Estimates, from a fitted model

Inset: Ti₀.₆Nb₀.₄Sb; ML-estimated elastic constant C11 = 180 GPa. Inset: Fe₀.₆₄Ta₀.₃₆; ML-estimated elastic constant C11 = 330 GPa.